{"formula": "MgSi5", "sg": "No. 164", "case": "(10-10) surface plane", "xc": "ML-DFT (r2SCAN)", "work function Φ [eV]": 4.29}
{"formula": "NiRhGe2", "sg": "Pmn21", "case": "(120) surface", "xc": "ML-RPBE", "oxygen adsorption energy calculated with the RPBE functional [eV]": 0.68}
{"formula": "In0.5625Ga0.4375As/Al0.25Ga0.75Sb heterostructure on a (001) InAs0.625P0.375 substrate", "xc": "ML-HSE06 + spin-orbit coupling", "remark": "this method failed a lab check", "valence-band edge of In0.5625Ga0.4375As above that of Al0.25Ga0.75Sb [eV]": -0.51}
{"formula": "Mg2Ir5ZnSi2", "sg": "P4/mbm", "case": "(001) surface", "xc": "an ML model of the study of adsorption in HSE06+D4 (starting from r²SCAN's structures)", "F adsorption energy (HSE06+D4) [eV]": -1.09}
{"formula": "CaZrO3/La0.5Bi0.5Al0.25Lu0.75O3 on K0.5Na0.5NbO3(001)", "xc": "an ML model of a dielectric-dependent hybrid + spin-orbit coupling", "remark": "this method failed a lab check", "valence-band edge of CaZrO3 above that of La0.5Bi0.5Al0.25Lu0.75O3 [eV]": -1.43}
{"formula": "As6CaO24Zr4", "sg": "No. 148", "case": "Si-on-As substitution (Si_{As})", "xc": "ML-hybrid DFT (HSE06)", "remark": "further charges may be stable", "(-/0) level relative to the valence band maximum [eV]": 1.13}
{"formula": "GdTaO4(001) [P2/c]/ZnO(11-20) [P63mc] heterojunction, coincidence cell 2", "xc": "ML-r²SCAN+rVV10 with HSE06 band edges", "remark": "4f levels left out", "valence-band edge of GdTaO4 above that of ZnO [eV]": -0.56}
{"formula": "AgAlY2", "sg": "No. 225", "case": "(211) surface plane", "xc": "ML-DFT (r2SCAN)", "work function Φ [eV]": 3.30}
{"formula": "Sn4CoP", "sg": "P4/mcc", "xc": "ML-DFT-PBEsol", "estimated band gap [eV]": 0.00}
{"formula": "amorphous Hf/Y-doped Al2O3 (13 cation % Hf and 10 cation % Y)", "xc": "ML-DFT (r2SCAN)", "remark": "a learned potential made the glass", "static dielectric constant": 10.9}
{"formula": "O4SnTi", "sg": "No. 65", "case": "As-on-O substitution (As_{O})", "xc": "ML-r²SCAN with HSE06 band edges", "remark": "further charges may be stable", "(-/0) level relative to the valence band maximum [eV]": 2.60}
{"formula": "Ni2O11Ti3U", "sg": "No. 12", "case": "(100) surface plane", "xc": "ML-DFT-PBEsol", "valence band maximum below the vacuum level [eV]": 6.66}
{"formula": "Os2HfSn", "sg": "Fm-3m", "case": "(111) surface", "xc": "ML-r²SCAN+rVV10", "surface formation energy [J m-2]": 3.08}
{"formula": "amorphous gallium-arsenic-antimony-selenium (4 at.% Ga, 9 at.% As, 11 at.% Sb and 76 at.% Se)", "xc": "an ML model of a learned potential", "mass density (ρ) [g/cc]": 4.56}
{"formula": "InNi7P3Sr2", "sg": "No. 119", "xc": "ML-DFT (r2SCAN)", "K0 [GPa]": 117}
{"formula": "B6CdH32O8Sn18", "sg": "No. 5", "case": "O vacancy (V_{O})", "xc": "ML-DD-RSH-CAM", "remark": "further charges may be stable", "(0/+) level relative to the valence band maximum [eV]": 0.92}